A fitted model's guesses for possibly hypothetical materials (not calculations).

Cu₅O₇ (201) surface in C2/m, No. 12 by ML-DFT (r2SCAN) => γ_surf 0.54 J m⁻²